ML estimates for possibly hypothetical materials (not first-principles results).

We ran ML-r²SCAN+rVV10 on AgP3O9 (C2221) and found that its mean sound velocity vm is 3.26 km s⁻¹.
When Y3Cu4Rh2O7 (C2221) is calculated with ML-r²SCAN+rVV10, the mean sound velocity vm is 2.74 km s⁻¹.
When ordered Mg3Al2.5In4.5Ir10 (Cmce) is calculated with ML-r2SCAN, the mean sound velocity vm is 2.86 km s⁻¹.
We ran ML-r2SCAN on ZnGaMn4 (P6_3mc) and found that its mean sound velocity vm is 3.09 km s⁻¹.
We ran ML-r2SCAN on MgTaP (P4/nmm) and found that its mean sound velocity vm is 3.24 km s⁻¹.
When Sc8GeAs3Pd4 (R-3m) is calculated with ML-r2SCAN, the mean sound velocity vm is 2.90 km s⁻¹.
We ran ML-r2SCAN on HfRh6As4 (P-6m2) and found that its mean sound velocity vm is 2.46 km s⁻¹.
When Mg3Ti2O7 (P-1) is calculated with ML-r2SCAN, the mean sound velocity vm is 5.04 km s⁻¹.
We ran ML-r2SCAN on RhIr4 (Pnma) and found that its mean sound velocity vm is 3.60 km s⁻¹.
We ran ML-r2SCAN on Sr4Ag2AuZn (R-3m) and found that its mean sound velocity vm is 1.79 km s⁻¹.
We ran ML-r2SCAN on Mn2Au3Si (P2_1) and found that its mean sound velocity vm is 1.79 km s⁻¹.
We ran ML-r2SCAN on Zr3NiRh2GaAl2 (Amm2) and found that its mean sound velocity vm is 3.21 km s⁻¹.
When Ba4LaCuRu7Rh7 (P-3m1) is calculated with ML-r2SCAN, the mean sound velocity vm is 2.06 km s⁻¹.
We ran ML-r2SCAN on Zr3Ti3Zn4Ag4Au3 (Pm) and found that its mean sound velocity vm is 2.34 km s⁻¹.
When Y3Ga9Al2 (Immm) is calculated with ML-r2SCAN, the mean sound velocity vm is 2.87 km s⁻¹.
When Sn5Ni6 (Cmmm) is calculated with ML-r2SCAN, the mean sound velocity vm is 2.93 km s⁻¹.
When LaCd2 (P6/mmm) is calculated with ML-r2SCAN, the mean sound velocity vm is 1.97 km s⁻¹.
We ran ML-r²SCAN+U on RaMnNiPbO6 (Pbca) and found that its mean sound velocity vm is 2.92 km s⁻¹.
When Sr10Ca8Al12Zn15Rh5 (Cmmm) is calculated with ML-r2SCAN, the mean sound velocity vm is 2.83 km s⁻¹.
When Sr3Ni4Ga4 (P4/mmm) is calculated with ML-r2SCAN, the mean sound velocity vm is 2.55 km s⁻¹.
When Lu(SO4)(OH) (P21/c) is calculated with ML-r2SCAN, the mean sound velocity vm is 3.13 km s⁻¹.
When Sr2Sc9Al3CdIn2 (Pmmm) is calculated with ML-r2SCAN, the mean sound velocity vm is 3.30 km s⁻¹.
We ran ML-r2SCAN on Cr2PtN (Pmmn) and found that its mean sound velocity vm is 3.40 km s⁻¹.
When Sr2ZnS (Cmcm) is calculated with ML-r2SCAN, the mean sound velocity vm is 2.42 km s⁻¹.
We ran ML-r2SCAN on La3Ni7Ge (Pn-3m) and found that its mean sound velocity vm is 2.06 km s⁻¹.
We ran ML-r2SCAN on Y4Cu2CoZn (R-3m) and found that its mean sound velocity vm is 2.73 km s⁻¹.
We ran ML-r2SCAN on TaAg2Mg (Fm-3m) and found that its mean sound velocity vm is 2.22 km s⁻¹.
When KInI4 (I4/m) is calculated with ML-r²SCAN+rVV10, the mean sound velocity vm is 1.26 km s⁻¹.
We ran ML-r2SCAN on Ba4LaCa3 (Pmn2_1) and found that its mean sound velocity vm is 1.61 km s⁻¹.
When Ca2YNi4Ga2 (C2/m) is calculated with ML-r2SCAN, the mean sound velocity vm is 2.69 km s⁻¹.
We ran ML-r2SCAN on Zr2PdAl (P4mm) and found that its mean sound velocity vm is 2.97 km s⁻¹.
When NaHoSi6NiGe3 (I4/mmm) is calculated with ML-r2SCAN, the mean sound velocity vm is 3.62 km s⁻¹.